Properties predicted by machine learning for real and hypothetical materials.

Q: What does ML-r2SCAN give for the (102) surface plane of tetragonal NdZnAsO in P4/nmm (from the bulk band edges) (remark: 4f levels left out)?
A: The E_vac − E_VBM is 4.02 eV.

Task: estimate the ML-r2SCAN+U result for the (114) surface plane of tetragonal Ba₂MnF₇ in I4cm (from the bulk band edges).
Answer: E_vac − E_VBM 6.76 eV

Task: estimate the ML-HSE06 result for the (201) surface plane of orthorhombic MgTa₂O₆ in Pnma (from the bulk band edges).
Answer: E_vac − E_VBM 8.57 eV

Task: estimate the ML-r2SCAN result for the (100) surface plane of DyAlO₃ perovskite (from the bulk band edges) (remark: 4f levels left out).
Answer: E_vac − E_VBM 7.13 eV

Task: estimate the ML-r2SCAN+U result for the (110) surface plane of orthorhombic MnScCrO₈ in Pmmn (from the bulk band edges).
Answer: E_vac − E_VBM 8.60 eV

Task: estimate the ML-r2SCAN+rVV10 result for the (0001) surface plane of trigonal RaSc₂Sb₃F₁₇ in P3 (from the bulk band edges).
Answer: E_vac − E_VBM 7.74 eV

Task: estimate the ML-HSE06 result for the (011̄2) surface plane of rhombohedral Al₂GaB₃S₉ in R3̄c (from the bulk band edges).
Answer: E_vac − E_VBM 7.14 eV

Q: What does ML-r2SCAN give for the (100) surface plane of cubic TbYF₆ in Fm3̄m (from the bulk band edges) (remark: 4f levels left out)?
A: The E_vac − E_VBM is 10.40 eV.

Task: estimate the ML-HSE06 result for the (101) surface plane of tetragonal ordered Ge₀.₁₂₅Si₀.₈₇₅ in I4̄2m (from the bulk band edges).
Answer: E_vac − E_VBM 5.21 eV

Task: estimate the ML-HSE06 result for the (001) surface of C9H17B10NO in P-1 (from the bulk band edges).
Answer: E_vac − E_VBM 6.42 eV

Task: estimate the ML-r2SCAN+rVV10 result for the (001) surface plane of tetragonal ordered Hg₀.₅Zn₀.₅Te in I4/m (from the bulk band edges).
Answer: E_vac − E_VBM 5.26 eV

Task: estimate the ML-r2SCAN+rVV10 result for the (0001) surface plane of trigonal ordered SbTe₁₀.₅Se₁.₅As₇ in P3̄m1 (from the bulk band edges).
Answer: E_vac − E_VBM 4.75 eV

Q: What does ML-r2SCAN+U give for the (100) surface plane of tetragonal Ra₃Mn₂O₇ in I4/mmm (from the bulk band edges)?
A: The E_vac − E_VBM is 3.89 eV.

Task: estimate the ML-r2SCAN result for the (010) surface plane of triclinic C₁₀H₉NO₆ in P1̄ (from the bulk band edges).
Answer: E_vac − E_VBM 6.14 eV

Task: estimate the ML-r2SCAN result for the (20-1) surface of Ca2PdF8 in C2/m (from the bulk band edges).
Answer: E_vac − E_VBM 9.33 eV

Task: estimate the ML-HSE06 result for the (011̄1) surface plane of trigonal ordered NaTaSe₀.₅S₁.₅ in P3m1 (from the bulk band edges).
Answer: E_vac − E_VBM 3.73 eV